Machine-learning estimates, not calculations

Calculations on Fm-3m Pt(111) on Pm-3m ThRh3(110) with surrogate r²SCAN+rVV10 yield a work of separation W$_{sep}$ of 4.09 J/m^2.

With surrogate r²SCAN+rVV10, we obtain for TiW (110) [bcc (110)] on TiO$_{2}$ (110) [P4$_{2}$/mnm] (remark: this method failed a lab check: work of separation) a work of separation W$_{sep}$ of 2.95 J/m^2.

Calculations on TiB$_{2}$ (0001) on Re (0001) with surrogate r²SCAN+rVV10 yield a work of separation W$_{sep}$ of 5.73 J/m^2.

With surrogate r²SCAN+rVV10, we obtain for Fm-3m PbTe(110) on Cmcm CaPtO3(110) a work of separation W$_{sep}$ of 1.13 J/m^2.

With surrogate r²SCAN+rVV10, we obtain for Co (0001) on Mo$_{2}$N (100) (remark: this method has passed no lab check, and failed one on pairs that react) a work of separation W$_{sep}$ of 3.74 J/m^2.

Calculations on HfRu (110) on Li$_{2}$AgSb (110) with surrogate r²SCAN+rVV10 (remark: this method failed a lab check: work of separation) yield a work of separation W$_{sep}$ of 2.53 J/m^2.

With surrogate r²SCAN+rVV10, we obtain for Sr$_{2}$B$_{2}$O$_{5}$ (001) on Ba$_{2}$BiSbO$_{6}$ (11$\bar{2}$0) a work of separation W$_{sep}$ of 0.71 J/m^2.

Calculations on Ru$_{2}$Si (001) on LaRu$_{2}$ (110) with surrogate r²SCAN+rVV10 yield a work of separation W$_{sep}$ of 4.6 J/m^2.

Calculations on NbP (001) on Ti$_{2}$Se (010) with surrogate r²SCAN+rVV10 yield a work of separation W$_{sep}$ of 3.77 J/m^2.

With surrogate r²SCAN+rVV10, we obtain for MoGe$_{2}$ (001) on Ti$_{3}$Se$_{4}$ (10$\bar{1}$0) a work of separation W$_{sep}$ of 1.76 J/m^2.

With surrogate r²SCAN+rVV10, we obtain for Zr$_{5}$Te$_{4}$ (100) on Rb$_{2}$S (110) (remark: this method failed a lab check: work of separation) a work of separation W$_{sep}$ of 0.49 J/m^2.

With surrogate r²SCAN+rVV10, we obtain for Zr$_{3}$O (0001) on YB$_{2}$ (11$\bar{2}$0) a work of separation W$_{sep}$ of 3.39 J/m^2.

With surrogate r²SCAN+rVV10, we obtain for Pm-3m ErMg(111) on Fm-3m Na2O(111) (remark: this method failed a lab check: work of separation) a work of separation W$_{sep}$ of 1.01 J/m^2.

With surrogate r²SCAN+rVV10, we obtain for Zr$_{3}$Al$_{3}$C$_{5}$ (0001) on CaMg$_{2}$Sb$_{2}$ (0001) (remark: this method failed a lab check: work of separation) a work of separation W$_{sep}$ of 1.06 J/m^2.

Calculations on AuSn (10$\bar{1}$1) on Pb (110) with surrogate r²SCAN+rVV10 yield a work of separation W$_{sep}$ of 1.31 J/m^2.

Calculations on Ni$_{5}$Ge$_{3}$ (110) on Li$_{2}$O (111) with surrogate r²SCAN+rVV10 (remark: this method failed a lab check: work of separation) yield a work of separation W$_{sep}$ of 1.02 J/m^2.